Machine-learning estimates, not calculations

tetragonal Sn(101) grown on rhombohedral CrI3(0001) by ML-r2SCAN+rVV10 (remark: this method failed a lab check: work of separation) → separation work 0.41 J m⁻²
R-3m MoB2(10-11) on Cmcm TaB(010) by ML-r2SCAN+rVV10 → separation work 5.24 J m⁻²
CuPd(110) in contact with zircon-type YVO4(110) by ML-r2SCAN+rVV10 (remark: this method failed a lab check: a work of adhesion's change between two substrates) → ideal work of separation (W_sep) 0.83 J m⁻²
hexagonal Ti2GaC(0001) grown on hexagonal Pm(0001) by ML-r2SCAN+rVV10 → separation work 3.11 J m⁻²
cubic LaH2(111) grown on fcc Co(100) by ML-r2SCAN+rVV10 → separation work 2.54 J m⁻²
cubic NaCl(110) grown on orthorhombic InI(001) by ML-r2SCAN+rVV10 → separation work 0.29 J m⁻²
cubic TbNiSb(100) grown on trigonal Te(10-10) by ML-r2SCAN+rVV10 → separation work 1.3 J m⁻²
α-Ga(100) grown on hexagonal NbB2(10-11) by ML-r2SCAN+rVV10 → separation work 1.92 J m⁻²
cubic InP(110) grown on cubic Cu3TaSe4(110) by ML-r2SCAN+rVV10 → separation work 0.82 J m⁻²
cubic SrMg(110) grown on cubic YPd3(111) by ML-r2SCAN+rVV10 → separation work 2.19 J m⁻²
trigonal Pr2O2S(0001) grown on cubic CaO(100) by ML-r2SCAN+rVV10 → separation work 0.8 J m⁻²
Im-3m Nb(110) on P4/mmm Ba2Nb5O9(001) by ML-r2SCAN+rVV10 → separation work 2.24 J m⁻²
I4/mmm Ba2ZnN2(001) on Fm-3m PbS(110) by ML-r2SCAN+rVV10 → separation work 0.85 J m⁻²
hexagonal CuAlO2(10-10) grown on tetragonal BaTiO3(100) by ML-r2SCAN+rVV10 → separation work 1.03 J m⁻²
P4/mmm NbRu(111) on I4/mmm TaNi2(110) by ML-r2SCAN+rVV10 → separation work 4.93 J m⁻²
Fe(110) in contact with Co2Si-type Ni2Si(101) by ML-r2SCAN+rVV10 (remark: this method has passed no lab check, and failed one on pairs that react) → ideal work of separation (W_sep) 4.6 J m⁻²
fcc Ag(100) grown on L21 Co2FeAl(110) by ML-r2SCAN+rVV10 → separation work 2.76 J m⁻²
monoclinic LaTaO4(100) grown on orthorhombic CaZrO3(100) by ML-r2SCAN+rVV10 → separation work 1.5 J m⁻²
tetragonal HfO2(100) grown on orthorhombic YBO3(100) by ML-r2SCAN+rVV10 → separation work 1.81 J m⁻²
cubic BaO(100) grown on defect chalcopyrite ZnAl2Se4(001) by ML-r2SCAN+rVV10 → separation work 1.27 J m⁻²
P4/mmm NbIr(100) on F-43m GaAs(100) by ML-r2SCAN+rVV10 (remark: this method failed a lab check: work of separation) → separation work 3.17 J m⁻²
B2 TiTc(111) grown on cubic Nb3Sn(100) by ML-r2SCAN+rVV10 → separation work 5.02 J m⁻²
I4/mcm Ta2Ni(101) on I4/mmm ZrAl3(001) by ML-r2SCAN+rVV10 → separation work 3.99 J m⁻²
tetragonal Ti4O5(100) grown on Heusler Co2MnSn(100) by ML-r2SCAN+rVV10 → separation work 3.61 J m⁻²